Every entry in this file is a machine-learned estimate of what the listed functional would return, not a calculated or measured result. Some random noise has been added.

The relaxed film-substrate work of separation obtained with surrogate r2SCAN+rVV10 for Ga(010) on CoSi(001) with 8.4 F atoms per square nanometre where the two meet (remark: this method has passed no lab check, and failed one on pairs that react) is 1.64 J/m^2.
The surrogate r²SCAN functional places the work of adhesion (energy per area to part the interface into relaxed surfaces, leaving the impurity where the energy is lower) for the Au(001)/NaCl(001) interface after the addition of 7.7 Mg atoms per square nanometre (remark: not checked against measurements) at 0.58 J/m^2.
Method: surrogate r2SCAN+rVV10; property: work of separation (relaxed separated slabs minus the joined interface, per unit area, with the impurity on its preferred side); structure: Pd(001) in contact with MoO2(100) across an interface containing 7.9e14 F atoms per square centimetre (remark: this method has passed no lab check, and failed one on pairs that react); value: 0.84 J/m^2.
The surrogate r2SCAN+rVV10 result for the work of separation (relaxed separated slabs minus the joined interface, per unit area, with the impurity on its preferred side) of a film of Ni(001) on Pd-terminated PdCoO2(0001) with C at a dose of 6.3e14 cm^-2 at the interface (remark: this method has passed no lab check, and failed one on pairs that react) is about 4.5 J/m^2.
System: the Nb(110)/Si-terminated La2SiO5(010) interface after the addition of a sheet density of 3.2e14 Cl atoms per cm² (remark: not checked against measurements); functional: surrogate r²SCAN; work of separation: 0.1 J/m^2.
Surrogate r2SCAN+rVV10 | Ga(010) on AlF3(10-10) with a sheet density of 5.0e14 N atoms per cm² between them (remark: this method failed a lab check: a work of adhesion's change between two substrates) | work of separation (relaxed, with the impurity staying on whichever surface gives the lower energy) | 0.37 J/m^2
This section concerns a layer of Nb(110) on a substrate of NbB(111) with a sheet density of 8.9e14 O atoms per cm² sandwiched between them (remark: not checked against measurements), whose relaxed work of adhesion in surrogate r²SCAN is about 1.7 J/m^2.
Next is the Au(111)/KCl(001) junction incorporating O at a coverage of 0.56 ML (remark: not checked against measurements), where surrogate r²SCAN puts the relaxed film-substrate work of separation at 0.01 J/m^2.
The surrogate r2SCAN+rVV10 data give the relaxed interfacial work of separation for the CuAu(101)-on-rock salt-structured TaN(110) interface carrying Cl at 8.6 atoms per nm² (remark: this method has passed no lab check, and failed one on pairs that react) as 0.97 J/m^2.
The surrogate r²SCAN value of the work of separation (relaxed, with the impurity staying on whichever surface gives the lower energy) for the Ir(001)/LiYF4(112) interface with S at a dose of 1.1e15 cm^-2 (remark: not checked against measurements) is 0.05 J/m^2.
The surrogate r2SCAN+rVV10 relaxed separation work for Cr(110) on N-terminated Ti3AlN(001) with 1.3e15 Ti atoms per square centimetre between them (remark: this method has passed no lab check, and failed one on pairs that react) is 2.9 J/m^2.
For Sn(100) in contact with Al-terminated V2AlC(0001) across an interface containing B at 3.5 atoms per nm² (remark: this method has passed no lab check, and failed one on pairs that react), surrogate r2SCAN+rVV10 gives the relaxed separation work (lower of the values for leaving the impurity on the film or on the substrate) as about 1.5 J/m^2.
Q: What is the surrogate r²SCAN relaxed work of separation for the Na(110)/Ru-terminated RuSi(111) boundary decorated with 10.9 atoms/nm² of N (remark: not checked against measurements)? A: about 1.36 J/m^2.
With the surrogate r²SCAN functional, the interfacial work of separation (both surfaces relaxed, impurity retained by the one that binds it more strongly) for Pd(001) on W2C(111) with Cl at 3.1 atoms per nm² where the two meet (remark: not checked against measurements) works out to about 1.5 J/m^2.
Entry for Au(001) on bixbyite-structured In2O3(110) with an amount of H equivalent to 0.89 ML trapped beneath the film (remark: not checked against measurements): surrogate r²SCAN relaxed work of separation (impurity left on the energetically preferred surface) = 0.4 J/m^2.
Our surrogate r2SCAN+rVV10 estimate of the work of separation for an interface holding 1.4e15 atoms/cm² of S between Ag(111) and tetragonal zirconia-structured ZrO2(001) (remark: this method failed a lab check: a work of adhesion's change between two substrates) is 0.1 J/m^2.
Next is Bi(0001)/PtSi(111) with H at a dose of 7.5e14 cm^-2 between film and substrate (remark: not checked against measurements), where surrogate r²SCAN puts the relaxed work of separation (cost per unit area of detaching the film, with the impurity on the more favourable face) at about 0.1 J/m^2.
